# Surrogate-model predictions for materials that may not exist

Within ML-r2SCAN, BiTe₅ (bismuth telluride) (space group #63) is found to have a vibrational Helmholtz energy A_vib at 100 K of 3 meV/atom.